Surrogate-model predictions

Pm-3n Nb3Sn(110) on I4/mcm TiSb2(101)
functional: ML-r2SCAN+rVV10
work of separation W_sep: 3.27 J/m²

MgI2(0001) on AlF3(01-12)
functional: ML-r2SCAN+rVV10
work of separation W_sep: 0.18 J/m²